Approximate values from a learned model for real and hypothetical materials.

Calculations on Zr₁₆MnCo₃₅As₁₄RuPt₇ (space group P4/mmm, no. 123) with ML-r²SCAN yield a predicted band gap of 0.00 eV.